A fitted model's guesses for possibly hypothetical materials

Compound & Space group & Method & Bulk modulus [GPa] \\
\hline
NaAg4OsBr11 & P1 & ML-DFT-PBEsol & 17.6 \\
Mg2GaB3O8 & I4/mmm & ML-DFT-r2SCAN & 186 \\
Sm2Ni3Zn5 & Ibam & ML-DFT-r2SCAN & 101 \\
U3SiO8 & P21/c & ML-DFT-r2SCAN & 163 \\